Machine-learning estimates, not calculations

compound  method  remark  work of separation [J/m²]
ZrGe2(010)/PbI2(0001) [4H polytype] interface  surrogate r2SCAN+rVV10  this method failed a lab check: work of separation  0.69
CuAl(11-2)/PdP2O6(010) interface  surrogate r2SCAN+rVV10  this method failed a lab check: work of separation  1.23
TaB2(0001)/CrSb(10-10) interface  surrogate r2SCAN+rVV10  -  3.34
Fm-3m TaC(100) on Cmcm CaPtO3(010)  surrogate r2SCAN+rVV10  this method failed a lab check: work of separation  1.5
Li(110)/TaSb2(10-1) interface  surrogate r2SCAN+rVV10  -  1.83
V2C(010)/Ca3PN(110) interface  surrogate r2SCAN+rVV10  this method failed a lab check: work of separation  1.98
TaO2(100)/InNbO4(010) interface  surrogate r2SCAN+rVV10  this method failed a lab check: work of separation  1.38
InS(100)/AgBr(100) interface  surrogate r2SCAN+rVV10  -  0.44
Au(111)/ZnCl2(010) interface  surrogate r2SCAN+rVV10  this method failed a lab check: work of separation  0.5
Ti(10-10)/YPO4(100) interface  surrogate r2SCAN+rVV10  this method failed a lab check: work of separation  1.58
Ta2Se3(10-1)/NbTe4(100) interface  surrogate r2SCAN+rVV10  -  0.36
Nb2O5(100)/Ca2SnO4(010) interface  surrogate r2SCAN+rVV10  -  1.4